ML-r2SCAN with hybrid band edges gives amorphous Nb0.9Ti0.1O2.45 on monolayer WSe2 (remark: a learned potential made the glass; this method failed a lab check) an electron barrier height of -0.5 eV.
ML-r2SCAN+rVV10 predicts that magnesium(0001)/single-layer α-In₂Se₃ (octahedral indium down) has an unrelaxed work of separation W_sep of 3.4 J m-2.